At the ML-r2SCAN level, Ti2YSi2 [I4/mmm] shows a product of bulk resistivity and mean free path (ρ_0λ) along the optimal axis of 17.8 ×10⁻¹⁶ Ω m².
At the ML-r2SCAN level, Ir2NiGa8In4Zr3 [C2/m] shows a product of bulk resistivity and mean free path (ρ_0λ) along the optimal axis of 15.1 ×10⁻¹⁶ Ω m².
According to ML-r2SCAN, TaAgPdHf [R3m] has a product of bulk resistivity and mean free path (ρ_0λ) along the optimal axis of 13.0 ×10⁻¹⁶ Ω m².
At the ML-r2SCAN level, Au2Pd5Ni3FeAl2Sc8 [P2/m] shows a product of bulk resistivity and mean free path (ρ_0λ) along the optimal axis of 13.5 ×10⁻¹⁶ Ω m².